These calculated values have been blurred a little, so none is exact

We ran approximate DFT-r2SCAN on B_i diffusion in polar orthorhombic hafnium dioxide (Pca21) (q=+3) and found that its migration barrier Em in the [0 0 1] direction is 0.55 eV. We ran approximate DFT-HSE06 on the Cd_Ga–F_i complex in gallium(III) nitride (remark: Cd_Ga–F_i(+1) can rearrange into a lower defect; Cd_Ga–F_i can rearrange into a lower defect) and found that its ε(0/+) − Ev is -0.08 eV. We ran approximate DFT-HSE06 on the La_Sr–V_Sr complex in antiferrodistortive strontium titanium oxide (remark: sensitive to the host's soft mode; the perfect host can distort, which the reference lacks; La_Sr–v_Sr(+1) has rearranged away from the named sites; the host may rearrange around La_Sr–v_Sr(+1)) and found that its ε(−/+) − Ev is 1.29 eV. We ran approximate DFT-HSE06 on the B_Be–V_Be complex in bromellite (beryllia) and found that its ε(0/+) − Ev is 1.41 eV. We ran approximate DFT-HSE06 on the Ga_In–Zr_In complex in c-indium sesquioxide and found that its binding energy Eb (neutral defects, positive if bound) is 0.01 eV. We ran approximate DFT-r2SCAN on W_i diffusion in zircon-type ZrSiO4 (I41/amd) (q=+2, unpaired electrons: 2) (remark: If the spin changes on the way, to 0 unpaired electrons, the barrier in r2SCAN could be as low as 0.99 eV; If the spin changes on the way, to 0 unpaired electrons, the barrier in HSE06 could be as low as 1.05 eV) and found that its migration barrier Em in the [0 0 1] direction is 0.75 eV. When the Cl_Te–V_Cd complex in cadmium(II) telluride is calculated with approximate DFT-HSE06, the ε(−/+) − Ev is 0.19 eV. When the Ga_Si–Ga_Si complex in 4H-carborundum (P63mc) is calculated with approximate DFT-HSE06, the ε(−/0) − Ev is -0.03 eV.